Machine-learning estimates, not calculations

According to ML-estimated r2SCAN+rVV10, I4/mmm TaNi2(001) on I41/a BaAu2O4(101) (remark: this method failed a lab check: work of separation) has a W$_{sep}$ of 2.4 J m-2. According to ML-estimated r2SCAN+rVV10, a film of trigonal discandium carbide (01$\bar{1}$1) on thortveitite-type lutetium pyrosilicate (110) (remark: this method failed a lab check: work of separation) has a W$_{sep}$ of 1.3 J m-2. According to ML-estimated r2SCAN+rVV10, a film of cubic Sc$_3$InN(110) on fcc lead(110) has a W$_{sep}$ of 1.7 J m-2. At the ML-estimated r2SCAN+rVV10 level, Pm-3m ThRh3(100) on Pm-3m FeNi3(110) shows a W$_{sep}$ of 4.8 J m-2. At the ML-estimated r2SCAN+rVV10 level, a film of orthorhombic Pt$_2$Ge$_3$(201) on hexagonal titanium monoselenide (10$\bar{1}$0) shows a W$_{sep}$ of 1.4 J m-2. At the ML-estimated r2SCAN+rVV10 level, a film of fcc cobalt(100) on monoclinic Ag$_2$ZnSiO$_4$(010) (remark: this method failed a lab check: work of separation) shows a W$_{sep}$ of 1.7 J m-2. At the ML-estimated r2SCAN+rVV10 level, a film of orthorhombic copper germanide (001) on cubic LaRh$_2$(100) shows a W$_{sep}$ of 2.9 J m-2. At the ML-estimated r2SCAN+rVV10 level, a film of fcc platinum(100) on hexagonal tungsten mononitride (0001) shows a W$_{sep}$ of 6.3 J m-2.